A fitted model's guesses for materials that may not exist (not first-principles results).

tetragonal WNi (101) surface (#123)
functional: ML-DFT-r2SCAN
surface energy σ: 2.8 J m⁻²

hexagonal NaGdSi2N4 (10-12) surface (#194)
functional: ML-DFT-r2SCAN
surface energy σ: 1.5 J m⁻²